Surrogate-model predictions for possibly hypothetical materials (not simulated directly)

Y2NiIr4B4 (Fmmm, orthorhombic); ML-DFT (r2SCAN); interband contribution to ε_2 at 1 eV: 22.5
RhNi2Zn5 (I4/mmm, tetragonal); ML-DFT (r2SCAN); interband contribution to ε_2 at 1 eV: 33.1
Ca3Zr6MnZn8Ni3 (P-3m1); ML-DFT (r2SCAN); interband contribution to ε_2 at 1 eV: 36.8
Sc4Te5 (C2/m, monoclinic); ML-DFT (r2SCAN); interband contribution to ε_2 at 1 eV: 5.8
PdAg5Ge2 (Pbam); ML-DFT (r2SCAN); interband contribution to ε_2 at 1 eV: 37.4
Ti8GeSi7 (P-1, triclinic); ML-DFT (r2SCAN); interband contribution to ε_2 at 1 eV: 39.7
Ni3Cu2Ga4 (C2/m, monoclinic); ML-DFT (r2SCAN); interband contribution to ε_2 at 1 eV: 25.3
Ca24Hf5GeSb3P15 (P63/mcm, hexagonal); ML-DFT (r2SCAN); interband contribution to ε_2 at 1 eV: 5.38
U3Ti8Ag3Rh24 (P4/mmm, tetragonal); ML-DFT (r2SCAN); interband contribution to ε_2 at 1 eV: 45.0
Ba3PdSn3Ge2 (P-62m, hexagonal); ML-DFT (r2SCAN); interband contribution to ε_2 at 1 eV: 25.7
ZrRuC2 (Fm-3m); ML-DFT (r2SCAN); interband contribution to ε_2 at 1 eV: 29.0
NbPdSe5 (Cmcm, orthorhombic); ML-r2SCAN+rVV10; interband contribution to ε_2 at 1 eV: 22.3
Pt2Ir2Ge (P4/mbm); ML-DFT (r2SCAN); interband contribution to ε_2 at 1 eV: 49.5
Pd2CoAu2 (C2/m); ML-DFT (r2SCAN); interband contribution to ε_2 at 1 eV: 41.0
Y8ScIn3Ru4Se4 (Imm2, orthorhombic); ML-DFT (r2SCAN); interband contribution to ε_2 at 1 eV: 21.6
CaMg2Co9 (R-3m, rhombohedral); ML-DFT (r2SCAN); interband contribution to ε_2 at 1 eV: 42.4